Machine-learning estimates, not calculations

Crystal, Symmetry, System, Theory, Result
Rh, -, vacancy-mediated Sc diffusion on the Rh sublattice, estimated DFT-r2SCAN, migration barrier 1.86 eV
C, Fd-3m, C_i-Sc_C complex, estimated DFT-HSE06, E_bind for (Sc_C-C_i)^{••} from Sc_C^{•} + C_i^{•} (energy cost of separating the pair) 4.96 eV
monoclinic HfO2, P2_1/c, Ni_i-S_O complex, surrogate DFT-HSE06, E_bind for (S_O-Ni_i)^{••} from S_O^{×} + Ni_i^{••} (energy cost of separating the pair) 0.68 eV
α-quartz SiO2, P3_221, K_i-Be_Si complex, estimated DFT-HSE06, E_bind for (Be_Si-K_i)^{×} from Be_Si′ + K_i^{•} (energy cost of separating the pair) 1.9 eV